Na(110)/CaSnO₃(001) (orthorhombic perovskite structure) interface by ML-r2SCAN+rVV10 with HSE06 band edges -> Schottky barrier Φn 0.21 eV
Ti₂N [P-31m, No. 162] by ML-PBEsol -> room-temperature resistivity 34.2 μΩ·cm
Ta₇₀Si₃₀ amorphous alloy by ML-r2SCAN (remark: a learned potential made the glass) -> mass per unit volume 13.46 g/cm³
spinel Co₃S₄ by ML-r2SCAN -> estimated band-gap energy 0.44 eV